ML-DFT-r2SCAN gives monoclinic cesium sodium tin oxide (CsNaSnO₃) [C2/c] a predicted band gap with spin-orbit coupling of 2.88 eV.
ML-DFT-r2SCAN predicts that Ti4Mo3Pt [Pmmm] has a Debye temperature of the mean phonon frequency of 360 K.
ML-DFT-r2SCAN gives monoclinic C₁₂H₁₀Hg [P2₁/c] an ionic permittivity of 0.57.
ML-DFT-r2SCAN gives tetragonal Pt-Cu-Pd compound Pt₄Cu₄Pd₅ [I4/m] a states at Fermi level with spin-orbit coupling of 0.96 per eV per atom.
ML-r2SCAN+rVV10 with HSE06 band edges gives matlockite-type BaHCl(001) deposited on hexagonal InN(101̄0) a conduction offset (film less substrate) of 2.89 eV.
ML-r2SCAN+rVV10 gives F-43m InAs(110) on I41md NbP(001), fit 2 a shortest distance across of 2.57 Å.
ML-r2SCAN+rVV10 predicts that monoclinic tin ditelluride [P2₁/m] has a cohesive energy with spin-orbit coupling of 2.71 eV/atom.
ML-r2SCAN+U predicts that cubic Mg₁₀As₂PtO₁₂ [Pm3̄m] has a Debye temperature of the mean phonon frequency of 685 K.
ML-DFT-r2SCAN gives trigonal In₂Hf₄BC [P3̄m1] a unscreened plasma energy of free electrons of 4.04 eV.
ML-DFT-r2SCAN gives tetragonal Zn₄Ba₂Ge₃Sb [P4̄m2] a reflectance (633 nm) of 47.4 %.
ML-DFT-r2SCAN predicts that monoclinic V₂Ti₆TaSi₆C₃ [C2/m] has an elastic constant (C44) of 153.4 GPa.
ML-r2SCAN+rVV10 shifted to the HSE06 gap predicts that triclinic C₁₂H₁₆GaNO₅W [P1̄] has a birefringence at long wavelengths of 0.163.
ML-DFT-r2SCAN gives tetragonal Au-Pd compound Au₄Pd [I4/m] an elastic constant (C11) of 193 GPa.
ML-DFT-r2SCAN gives tetragonal Y₂Ba₂Ge₅N₁₀ [P4̄2m] (temp. 300 K) a frequency below which heat is carried (50%) of 49.3 cm-1.
ML-DFT-r2SCAN gives monoclinic Ag-Au-Zn compound Ag₂Au₃Zn₈ [C2/m] a colour CIELAB (L*) of 89.0.
ML-r2SCAN+U gives triclinic manganese indium fluoride (MnInF₆) [P1̄] a Young's modulus of 54 GPa.